ML-r2SCAN+rVV10 predicts that AlGaS2 [P-6m2] has an elastic shear modulus of 21.1 GPa. ML-r2SCAN+rVV10 predicts that Ag₂MnSnS₄ [Pmn2₁, orthorhombic] has an elastic shear modulus of 13.6 GPa. ML-r²SCAN predicts that Ga₅Ni [Cmmm, orthorhombic] has an elastic shear modulus of 19.6 GPa. ML-r²SCAN gives AcPtSn [P-62m] an elastic shear modulus of 41.8 GPa.